Estimates, from a fitted model

For each compound: ML-estimated band-gap energy [eV]; ML-estimated Debye temperature [K]
Sm₃MnIn₉Bi₄S₂₅ | 1.26 240
LiCuTiS₃ | 0.84 330
Li₀.₁Na₀.₉AsSe₂ | 1.72 190
CdZnSTe | 2.08 210
SrZr₀.₉₄Ti₀.₀₆O₃ | 4.79 540
BaCaZr₂O₆ | 5.16 550
Mg3WN4 | 3.49 510
Na₂TiCoP₃O₁₂ | 2.34 500
BaIn₀.₃P₂.₇ | 1.32 270
Na₂SnTe₃ | 1.08 140
Sc0.7Al0.3BO3 | 6.18 780
Na₂InSb₀.₈Y₀.₂Te₄ | 1.08 170
CaAg₂GeSe₄ (space group I222) | 1.42 170
Nd₀.₅O₃Y₁.₅ | 5.28 450
Zn₀.₀₇Hg₀.₉₃Te | 0.14 140
Ga₀.₉₉Si₀.₀₁Se | 2.13 210
Be2SnGeSb4 | 0.53 290
NdVO₃.₈₈S₀.₁₂ | 1.75 430
AsBr₃F₆ | 2.84 150
Tb(CaTe)₃ | 1.75 220
YbAs₀.₀₂P₀.₉₈O₄ | 4.37 490
PbCl₀.₆F₁.₄ (space group Pnma) | 4.92 190
SrFeAsO₅ | 2.33 410
InCr₂Te₄Br | 0.58 170
Ba2Mg0.08Cd0.92ReO6 | 1.03 340
ZnZrN₂ | 2.52 490
Cd₂Hg₅Te₇ | 0.17 140
Cu₀.₅Ge₀.₉₈Si₀.₀₂Pb₁.₇₅S₄ | 1.56 200
Lu0.6Er0.4VO4 | 3.64 410
Li₂Zn₃Te₄ (space group C2/c) | 2.37 210
Sr₂FeErO₆ | 1.32 450
Sr₂HoNbO₆ (space group C2/m) | 3.95 440